Estimates, from a fitted model

# ML-estimated lattice constant c [angstroms]; ML-estimated modulus of elasticity [gigapascals]; ML-estimated melting point [K]; ML-estimated enthalpy of formation [eV atom⁻¹]
lanthanum yttrium manganese silicide (La₀.₃Y₀.₇MnSi) (P4/nmm, no. 129) 8.22 136 1694 -0.64
europium erbium aluminum oxide (EuEr₄Al₃O₁₂) (R32, no. 155) 10.37 234 2184 -3.76
BiOBr₀.₄₂I₀.₅₈ (P4/nmm, no. 129) 8.91 54 915 -1.09
potassium europium manganese arsenide (K₀.₀₂Eu₀.₉₈Mn₂As₂) (P3̄m1, no. 164) 7.44 85 1585 -0.84
lithium lutetium vanadium oxide (Li₃LuV₂O₈) (P3̄m1, no. 164) 6.41 105 1456 -2.75
palladium germanide (Pd₂Ge₃) (P4̄c2, no. 116) 9.95 110 960 -0.37
Pt₃Sn₂ intermetallic (P4/mbm, no. 127) 7.50 146 1430 -0.57
CaCu₂Zn₂ intermetallic (I4/mmm, no. 139) 9.35 71 931 -0.20
Ag₀.₄₀₆Cu₁.₆₂₄Zn₁.₀₄Ge₀.₆₆Si₀.₃₁Se₄ (I4̄, no. 82) 10.99 70 1125 -0.45
sodium strontium zirconium sulfide (Na₂SrZrS₄) (R3c, no. 161) 15.20 60 1514 -1.87
Ca₂PtZn₄ intermetallic (P4/nmm, no. 129) 8.26 76 1082 -0.51
erbium vanadium silicide (Er₂V₃Si₄) (P4₁2₁2, no. 92) 7.49 209 1958 -0.71
HoCr4W8 (I4/mmm) 8.63 269 2551 0.06
Ni8Ge5C4N8O16 (P42/mmc) 9.19 95 1312 -0.95
Hf₁.₈₈Zr₀.₁₂Sn intermetallic (P6₃/mmc, no. 194) 7.34 151 2097 -0.54
MnSe₃Zr (R3̄, no. 148) 16.31 59 1492 -1.25
GdBiAu intermetallic (P6̄2m, no. 189) 6.79 87 1456 -0.74
Na2V2P2O (I4/mmm) 13.44 94 1441 -1.19
GeBi₆Se₁₀ (R3̄m, no. 166) 32.55 54 919 -0.31
Sr₁.₁Ba₀.₉CoO₂Cu₂S₂ (I4/mmm, no. 139) 19.85 97 1471 -1.61
SmGe₃Pd (I4mm, no. 107) 11.24 104 1294 -0.67
manganese platinum palladium phosphide (MnPt₀.₅₈Pd₄.₄₂P) (P4/mmm, no. 123) 7.37 159 1406 -0.47
Cs₂LaNb₂ClO₇ (P4/mmm, no. 123) 16.01 84 1477 -2.94
sodium niobium indium oxide (Na₄NbIn₃O₁₂) (R3̄m, no. 166) 18.65 90 1280 -1.85
HfAu₁.₇Al₀.₃ intermetallic (P6̄2m, no. 189) 5.78 132 1740 -0.60
cerium scandium phosphide (Ce₃ScP₅) (P6₃/mcm, no. 193) 6.87 122 1920 -1.52
B₂Be₂GeO₇ (P4̄2₁m, no. 113) 5.68 245 1495 -2.67
Ag₀.₆₄Sn₀.₃₆ intermetallic (P6₃/mmc, no. 194) 6.92 63 772 -0.04
CsScTa2O7 (P4/mmm) 12.93 140 2022 -3.15
Nd₃Si₄B₁₀Pd₂₉ (P4/nmm, no. 129) 6.11 150 1526 -0.56
cesium lithium indium fluoride (Cs₂LiInF₆) (R3̄m, no. 166) 16.18 40.5 1067 -3.02
yttrium palladium arsenide (Y₂Pd₁₂As₇) (P6₃/m, no. 176) 3.902 100 1372 -0.67